Estimates from a network trained on simulations for known or invented materials (not simulated directly).

Calculations on ErInHg₂ (space group Fm3̄m) with ML-LDA (remark: 4f moments left out) yield a net magnetic moment of 0.00 μB per atom.
With ML-r2SCAN, we obtain for CaScSn₂ (space group P4/nmm) a daylight through a 10 nm film of 27 %.
Calculations on KYSc₄Zr₂N₈ (space group R3̄m) with ML-PBEsol yield a Young's modulus of 290 GPa.
Calculations on K₇Rb₃ZnAsP₃ (space group P2₁) with ML-r2SCAN and r2SCAN+rVV10 yield a highest polar longitudinal frequency of 317 cm-1.